Approximate values from a learned model for possibly hypothetical materials.

[an ML model of a dielectric-dependent hybrid with spin–orbit coupling] β-In0.5Al1.5O3/β-Lu2O3 heterojunction (substrate: β-Al0.75Ga1.25O3(−201)) (remark: this method failed a lab check): electron barrier from the first layer into the second = 0.82 eV
[ML-DFT (r2SCAN)] orthorhombic actinium bismuth chromium oxide Ac16Bi15CrO48 (No. 31): bulk modulus = 77 GPa
[ML-r²SCAN+rVV10] Hf2S(0001) (P6_3/mmc) deposited on In2Ge2O7(010) (C2/m) (remark: this method failed a lab check): work of separation = 4.13 J/m²
[ML-DFT (r2SCAN)] orthorhombic lanthanum hafnium selenide La2HfSe5 (No. 62) (remark: without LO-TO splitting): top optical phonon = 220 cm⁻¹
[ML-r²SCAN+U] Fe5As6S2O28 (Pm), neutral O vacancy, O-rich: defect formation energy = 1.67 eV
[ML-DFT (r2SCAN)] tetragonal Ta-Ag compound Ta3Ag5 (No. 123): energy of formation = 0.12 eV per atom
[ML-DFT (r2SCAN)] rhombohedral BaZrOTe2 (No. 166): mean electron mass = 0.46 electron masses
[ML-DFT (r2SCAN)] orthorhombic ScCo9Ge2Pd5Ru3 (No. 71): energy of formation = -0.10 eV per atom
[ML-DFT (r2SCAN)] tetragonal Sc-Ru-Ag compound Sc4RuAg3 (No. 123): shear modulus = 38.1 GPa
[ML-DFT (r2SCAN)] trigonal Sn-Mg-Ag-Fe compound SnMgAg2Fe2 (No. 164): plasma frequency = 4.54 eV
[ML-DFT (r2SCAN)] Sr2InO3F (P4/nmm), (110) surface: ionization potential = 4.83 eV
[ML-DFT (r2SCAN)] Chevrel phase CdMo6Se8: plasma frequency = 1.36 eV
[ML-r²SCAN+rVV10] LaFeO3(100) (Pnma) deposited on Sm2O2S(01-11) (P-3m1) (remark: this method failed a lab check): work of separation = 1.25 J/m²
[ML-r²SCAN+rVV10] bilayer NbH (remark: this method failed a lab check): work of separation = 0.460 J/m²
[ML-r²SCAN+rVV10] orthorhombic praseodymium rhodium sulfide PrRhS3 (No. 62), temperature: 300: mean lattice thermal conductivity with one isotope of each element at 300 K by the Boltzmann equation in r2SCAN = 6.2 W/(m K)
[ML-DFT (r2SCAN)] a-Al2O3 with a HfNi overlayer (remark: a learned potential made the glass; this method failed a lab check): effective work function = 3.76 eV
[ML-r²SCAN+rVV10] AgGaO2 (I-42d) (remark: without LO-TO splitting): top optical phonon = 728 cm⁻¹
[ML-DFT (r2SCAN)] Nb (Im-3m), dilute Rh solute: heat of solution from its element = -1.41 eV
[ML-r²SCAN+rVV10] MgSnO3 (Cmcm), (010) surface: ionization potential = 6.39 eV
[ML-r²SCAN+rVV10] tetragonal ordered Cs1.8K1.2TlAs2 (No. 123): shear modulus = 9.0 GPa
[ML-r²SCAN with HSE06 band edges] AgCdSbO4 (Pnma), Li on Cd's site (remark: further charges may be stable): transition level above valence band (+1/0) = 0.22 eV
[ML-hybrid DFT (HSE06)] tetragonal zirconium titanium palladium nitride Zr2TiPdN (No. 123): predicted band gap = 0.00 eV
[ML-r²SCAN+rVV10] tetragonal Na-Sr-Hg compound NaSrHg (No. 129): bulk modulus = 19.3 GPa
[ML-DFT (r2SCAN)] trigonal LiAgAt2 (No. 165): static permittivity = 12.5